Surrogate-model predictions (not first-principles results).

an ML model of the study of adsorption in HSE06+D4 (starting from r2SCAN's structures) predicts that a (107)-oriented surface of orthorhombic Ru2Pd [Immm, #71] has an adsorption energy of N by HSE06+D4 of -0.98 eV.
an ML model of the study of adsorption in HSE06 (starting from r2SCAN+rVV10's structures) predicts that the (010) surface of NaPd2O4 [Pnnm] has an adsorption energy of C by HSE06 of 3.50 eV.
an ML model of the study of adsorption in HSE06+D4 (starting from r2SCAN's structures) predicts that a (310)-oriented surface of tetragonal ScRhSn4 [I4/mcm, #140] has an adsorption energy of CO by HSE06+D4 of -1.39 eV.
ML-RPBE gives the (111) surface of Hf8Pt2C7 [Pmc21] an adsorption energy of O by RPBE of -1.58 eV.